Machine-learning estimates, not calculations

formula	functional	remark	work of separation [J/m2]
tetragonal Nb5Te4 (110) deposited on orthorhombic LaAsTe (001)	estimated r2SCAN+rVV10	this method failed a lab check: work of separation	0.63
hexagonal Zn (0001) deposited on hexagonal MgB2 (10-10)	estimated r2SCAN+rVV10	-	2.19
tetragonal Mo3B2 (100) deposited on CrB-type TaB (001)	estimated r2SCAN+rVV10	-	4.98
monoclinic TaS3 (10-2) deposited on tetragonal NbTe4 (100)	estimated r2SCAN+rVV10	-	0.21
hexagonal Zr5Al3C (0001) deposited on cubic GeTe (111)	estimated r2SCAN+rVV10	this method failed a lab check: work of separation	2.49
α-SnWO4 (010) deposited on hexagonal K3P (10-10)	estimated r2SCAN+rVV10	-	0.92
Pnma HfSi(001) on I41/amd Mo2N(100)	estimated r2SCAN+rVV10	-	2.96
Cmcm NbB(010) on I41/amd Zr9S2(001)	estimated r2SCAN+rVV10	-	4.29
cubic InSb (110) deposited on orthorhombic LaGaO3 (100)	estimated r2SCAN+rVV10	-	0.68
cubic LuRh2 (111) deposited on WC-type ZrTe (10-10)	estimated r2SCAN+rVV10	-	1.79
monoclinic Nb2Se (100) deposited on tetragonal HgCdTe2 (100) [zincblende (110)]	estimated r2SCAN+rVV10	this method failed a lab check: work of separation	1.09
Fm-3m Al(111) on I4/mcm Co2B(110)	estimated r2SCAN+rVV10	-	4.35
hexagonal Ho (0001) deposited on tetragonal Ta2Ni (110)	estimated r2SCAN+rVV10	-	4
orthorhombic IrGe (001) deposited on monoclinic Sr2Ru3O10 (10-1)	estimated r2SCAN+rVV10	-	1.96
cubic YMg (110) deposited on rhombohedral Bi2Te2Se (0001)	estimated r2SCAN+rVV10	this method failed a lab check: work of separation	1.61
fcc Rh (110) deposited on orthorhombic LaInO3 (110)	estimated r2SCAN+rVV10	this method failed a lab check: work of separation	1.95
P63/mmc Tc(0001) on P63/mmc ScTe(10-10)	estimated r2SCAN+rVV10	-	1.54
hexagonal WN (0001) deposited on tetragonal Nb3Si (100)	estimated r2SCAN+rVV10	-	5.42
fcc Co (100) deposited on fluorite ThO2 (110)	estimated r2SCAN+rVV10	this method failed a lab check: work of separation	0.87
Pnnm FeP2(001) on R-3m RbYS2(10-14)	estimated r2SCAN+rVV10	-	0.74
rhombohedral NaInSe2 (10-14) deposited on cubic PtP2 (100)	estimated r2SCAN+rVV10	-	0.96
tetragonal MnAl (001) deposited on pyrite-type CuS2 (100)	estimated r2SCAN+rVV10	-	3.44
P-3m1 MgI2(0001) on I4/mmm Bi2O2Te(112)	estimated r2SCAN+rVV10	-	0.22
Ag(111) on MoN(0001) (δ-MoN structure)	estimated r2SCAN+rVV10	this method has passed no lab check, and failed one on pairs that react	1.75
Fm-3m Co2MnGa(110) on R-3m RbHoS2(10-14)	estimated r2SCAN+rVV10	this method failed a lab check: work of separation	1.21
C2/m NbTe2(20-1) on Pm-3m NdHg(111)	estimated r2SCAN+rVV10	-	1.46
hexagonal TaSi2 (10-10) deposited on hexagonal Hf5Al3N (10-10)	estimated r2SCAN+rVV10	-	3.63
I4/mmm In(101) on Pm-3m YPt3(110)	estimated r2SCAN+rVV10	-	3.42
fcc Rh (110) deposited on chalcopyrite CuAlTe2 (110)	estimated r2SCAN+rVV10	this method failed a lab check: work of separation	2.53
α-Mg3Sb2 (10-11) deposited on tetragonal Sr4As2O (110)	estimated r2SCAN+rVV10	-	1.07
Imma Zn2SnO4(010) [spinel (110)] on C2/m BaBiO3(10-1)	estimated r2SCAN+rVV10	-	1.63
orthorhombic Pd2B (101) deposited on L10 NbIr (100)	estimated r2SCAN+rVV10	-	4.25